# Properties predicted by machine learning for real and hypothetical materials (not first-principles results)

Compound; Symmetry; Case; Theory; Remark; Result
MnO2Si; R-3m; -; ML-r²SCAN; -; phonon-limited resistivity at 300 K 23 μΩ cm
CdI3K (120); Pnma; -; ML-r²SCAN; -; ionization energy 6.1 eV
As8Hg7P8Ru; P1; -; ML-r2SCAN+rVV10; -; estimated band gap 0.0 eV
Pd4Sb3Te5; R3; Pd_Sb–Sb_Pd double antisite, charge: 0; ML-r²SCAN; -; energy to exchange two nearby atoms 1.8 eV
C10H18O4S2; P2_1/c; -; ML-r²SCAN; -; static dielectric constant 3.7
MoO8Sb2; P1; -; ML-r²SCAN; -; static dielectric constant 17
Cd3Gd2O12W2; I4_1/acd; -; ML-HSE06, on the structure from r2SCAN; -; electronic permittivity 4.2
AlCaF8Rh; Cmmm; -; ML-HSE06; -; estimated band gap 4.1 eV
Ag6AuSn2; C2/c; Ag_Sn–Sn_Ag double antisite, charge: 0; ML-r²SCAN; -; energy to exchange two nearby atoms 0.0 eV
junction between Si1−xGex (x = 0.96875) and InxGa1−xAs (x = 0.625) on InP(001); -; -; ML-HSE06+SOC; this method failed a lab check; hole barrier from the first layer into the second 0.6 eV
SbPSe3S; R3m; -; ML-HSE06; -; estimated band gap 1.2 eV
La5Si3 on 6H-SiC(000-1); -; -; ML-r2SCAN with HSE06 band edges; this method failed a lab check; electron barrier 1.8 eV
Fm-3m Al(100) on Cmcm FeAl6(111); -; -; ML-r2SCAN+rVV10; this method failed a lab check; work of separation 2.1 J/m²
Ca on α-Ga2O3(0001); -; -; ML-r²SCAN; -; interface energy -6.3 J/m²
AsBiNi2Sc2V; P4/nmm; -; ML-r²SCAN; -; bulk modulus 106 GPa
BaO3Sn; Pnma; point defect V_Sn⁰, Sn-rich limit; ML-r²SCAN; -; formation energy 10.6 eV